A fitted model's guesses for real and hypothetical materials (not simulated directly):

ML-r²SCAN predicts that the (010) surface of Tb₂Pt₂Li (Cmmm) has an adsorption energy of OH by r2SCAN of -2.09 eV.

ML-RPBE gives the (001) surface of GdBi31O16Se32 (P4mm) an adsorption energy of H by RPBE of 0.66 eV.